Machine-learning estimates (not simulated directly):

According to ML-r2SCAN meta-GGA, Ca2CuAu7 [P-4m2] has a density of 12.0 g/cm³.